# Properties predicted by machine learning for possibly hypothetical materials

At the ML-r²SCAN shifted to the HSE06 gap level, BaNa2SrY2W2O12 in #216 shows an efficiency of an ideal solar cell 0.5 μm thick by direct absorption of 0 %.
At the ML-r²SCAN+rVV10 level, Ba2MnGaTe5 in #36 shows a highest plasma frequency of 1.3 eV.
At the ML-r²SCAN+rVV10 level, Cs2Nd2NbTeS8 in #5 shows a distance to the next conduction band of 0.3 eV.
At the ML-r²SCAN+U level, LaCu3Hf4O12 in #204 shows a spin polarisation at Fermi level of -100 %.
According to ML-r²SCAN shifted to the HSE06 gap, RbZnPO4 (rubidium zinc phosphate) in #4 has a direct absorption at 589 nm of 0 per μm.
At the ML-r²SCAN shifted to the HSE06 gap level, BaCaCr2O8 in #148 shows a birefringence at long wavelengths of 0.04.
At the ML-DFT-r2SCAN level, HfRh4Au5 in #2 shows a states at the Fermi level of 0.68 per eV per atom.
At the ML-r²SCAN+U shifted to the HSE06 gap level, AcZnSbO6 in P-31c shows an onset of direct absorption at 10 per μm of 2.7 eV.
At the ML-DFT-r2SCAN level, ScZnSn2 in P4/mmm shows a density of 6.8 g/cm³.
At the ML-r²SCAN+U and HSE06 level, Rb2NaAgF6 in #160 shows an ionic permittivity of 4.1.
At the ML-r²SCAN shifted to the HSE06 gap level, Sm5O7(NO3) in P21/c shows a direct absorption at 589 nm of 0 per μm.
According to ML-DFT-r2SCAN, Co3ScO6 in #148 has an ionic permittivity of 6.
At the ML-DFT-r2SCAN level, Sc2Mn4Zn2C in P-62m shows an interband ε2 (0.75 eV) of 41.
At the ML-DFT-r2SCAN level, Y3Sc2Al38Rh3 in #12 shows a wavelength (dip in reflectance) of 476 nm.
According to ML-DFT-r2SCAN, AgCuIn2Te4 in #82 has a r2SCAN gap without the coupling of 0.4 eV.
At the ML-r²SCAN+U+rVV10 level, LiVHAs3O10 in Pca21 shows a largest atomic moment of 1.2 μB.